{"formula": "amorphous SiAlON (30.7 at.% Si, 10.2 at.% Al, 23.6 at.% O and 35.4 at.% N)", "xc": "ML-r2SCAN meta-GGA", "remark": "a learned potential made the glass", "static k value": 7.7}
{"formula": "O5Sr2Y2", "sg": "C2", "xc": "ML-r2SCAN meta-GGA", "isotopically pure average lattice thermal conductivity at 300 K (r2SCAN, BTE) [W/(m·K)]": 5.4}
{"formula": "AlHf5Ru6", "sg": "Immm", "case": "(001) facet", "xc": "ML-r2SCAN meta-GGA", "workfunction [eV]": 4.33}
{"formula": "Al2CO3", "sg": "P21/m", "xc": "ML-r2SCAN meta-GGA", "ion-clamped dielectric constant (r²SCAN)": 3.50}